Estimates for ideal, clean interfaces

ML-r2SCAN+rVV10 run on rhombohedral LiPb (11-20)/B1 NaH (100) stack (remark: this method failed a lab check: work of separation) finished: work of separation per unit area = 0.44 J/m^2
ML-r2SCAN+rVV10 run on orthorhombic Pd3B (010)/cubic LaZn (110) stack finished: work of separation per unit area = 3.11 J/m^2
ML-r2SCAN+rVV10 run on cubic Laves phase NdMg2 (111)/413 MAX phase AlTi4N3 (0001) stack finished: work of separation per unit area = 2.94 J/m^2
ML-r2SCAN+rVV10 run on LiTaO3 (10−10) (lithium niobate structure)–Al3Sc (111) interface (remark: this method failed a lab check: a work of adhesion's change between two substrates) finished: interface separation energy = 1.28 J/m^2
ML-r2SCAN+rVV10 run on W(110) on SiC(11−20) (4H structure) (remark: this method failed its lab check) finished: interface separation energy = 4.27 J/m^2
ML-r2SCAN+rVV10 run on rhombohedral perovskite LaCuO3 (11-20)/cubic GeTe (100) stack (remark: this method failed a lab check: work of separation) finished: work of separation per unit area = 1.73 J/m^2
ML-r2SCAN+rVV10 run on B2 PrCd (110)/face-centered cubic Pd (111) stack finished: work of separation per unit area = 3.79 J/m^2
ML-r2SCAN+rVV10 run on rhombohedral CdCN2 (01-12)/tetragonal ThOS (001) stack finished: work of separation per unit area = 0.47 J/m^2
ML-r2SCAN+rVV10 run on Pm-3m RuAl(100) on I41/amd Sn(110) finished: work of separation per unit area = 4.02 J/m^2
ML-r2SCAN+rVV10 run on rhombohedral Ca2PI (0001)/trigonal ZrS2 (0001) stack finished: work of separation per unit area = 0.14 J/m^2
ML-r2SCAN+rVV10 run on hexagonal YSi2 (11-20)/L12 Ni3Si (100) stack finished: work of separation per unit area = 3.83 J/m^2
ML-r2SCAN+rVV10 run on tetragonal Y2BiO2 (101)/rhombohedral KErS2 (0001) stack (remark: this method failed a lab check: work of separation) finished: work of separation per unit area = 0.95 J/m^2
ML-r2SCAN+rVV10 run on MgCu2-type NdPt2 (100)/tetragonal Mo2B (001) stack finished: work of separation per unit area = 4.17 J/m^2
ML-r2SCAN+rVV10 run on orthorhombic Nb3B4 (101)/tetragonal MnF2 (100) stack (remark: this method failed a lab check: work of separation) finished: work of separation per unit area = 1.67 J/m^2
ML-r2SCAN+rVV10 run on Ba(110) on La2SiO5(100) (X1 oxyorthosilicate structure) (remark: this method failed a lab check: a work of adhesion's change between two substrates) finished: interface separation energy = 0.8 J/m^2
ML-r2SCAN+rVV10 run on hexagonal Ru7B3 (0001)/hexagonal Pt2Si3 (0001) stack finished: work of separation per unit area = 4.5 J/m^2